Estimated by a model fitted to DFT

Q: What does ML-r²SCAN+rVV10 give for a film of Ni<sub>3</sub>Sn<sub>4</sub>(20-1) (C2/m) on KSmS<sub>2</sub>(0001) (R-3m) (remark: this method failed a lab check: work of separation)?
A: The work of separation is 0.48 J/m².

Task: estimate the ML-r²SCAN+rVV10 result for R32 Ni3Se2(10-11) on Cmc21 BaZnF4(010) (remark: this method failed a lab check: work of separation).
Answer: work of separation 0.4 J/m²

Q: What does ML-r²SCAN+rVV10 give for a film of Y<sub>3</sub>Ge<sub>5</sub>(011) (Fdd2) on CuAu<sub>3</sub>(100) (Pm-3m)?
A: The work of separation is 2.4 J/m².

Task: estimate the ML-r²SCAN+rVV10 result for a film of LaCu<sub>2</sub>(10-11) (P6/mmm) on gallium arsenide (110) (F-43m) (remark: this method failed a lab check: work of separation).
Answer: work of separation 1.72 J/m²

Q: What does ML-r²SCAN+rVV10 give for Be(0001) on Ti-ended Ti2GaC(0001) (211 MAX structure) (remark: this method has passed no lab check, and failed one on pairs that react)?
A: The work of separation is 4.38 J/m².

Q: What does ML-r²SCAN+rVV10 give for P42/mnm Ti2N(110) on I4/mcm BaTe2(100) (remark: this method failed a lab check: work of separation)?
A: The work of separation is 2.61 J/m².

Q: What does ML-r²SCAN+rVV10 give for a film of tantalum diboride (0001) (P6/mmm) on niobium arsenide (101) (I4<sub>1</sub>md)?
A: The work of separation is 4.21 J/m².

Q: What does ML-r²SCAN+rVV10 give for a film of lanthanum tristannide (100) (Pm-3m) on silica(001) (I-42d) (remark: this method failed a lab check: work of separation)?
A: The work of separation is 2.09 J/m².

Task: estimate the ML-r²SCAN+rVV10 result for a film of Mo<sub>3</sub>Te<sub>4</sub>(10-11) (R-3) on LuMg(110) (Pm-3m).
Answer: work of separation 1.91 J/m²

Task: estimate the ML-r²SCAN+rVV10 result for Pm-3m YbHg(111) on Fm-3m LaP(100) (remark: this method failed a lab check: work of separation).
Answer: work of separation 1.32 J/m²

Q: What does ML-r²SCAN+rVV10 give for Pm-3m TbMg(100) on P63/mcm Zr5Si3(10-10)?
A: The work of separation is 2.8 J/m².

Task: estimate the ML-r²SCAN+rVV10 result for Fm-3m Rb2PtCl6(110) on Cmcm Sr2Ta2O7(010).
Answer: work of separation 0.23 J/m²

Task: estimate the ML-r²SCAN+rVV10 result for a film of ytterbium disilicide (11-20) (P6/mmm) on Ta<sub>3</sub>Al<sub>2</sub>C(100) (P4<sub>1</sub>32).
Answer: work of separation 2.92 J/m²

Q: What does ML-r²SCAN+rVV10 give for a film of Ti<sub>3</sub>InN(100) (Pm-3m) on CuAl(001) (C2/m)?
A: The work of separation is 2.94 J/m².

Task: estimate the ML-r²SCAN+rVV10 result for a film of Ta<sub>6</sub>S(001) (C2/c) on magnesium dititanate (001) (Cmcm) (remark: this method failed a lab check: work of separation).
Answer: work of separation 3.09 J/m²

Q: What does ML-r²SCAN+rVV10 give for a film of zinc(0001) on rutile-structured titanium dioxide (101) (remark: this method failed a lab check: a work of adhesion's change between two substrates)?
A: The work of separation is 0.74 J/m².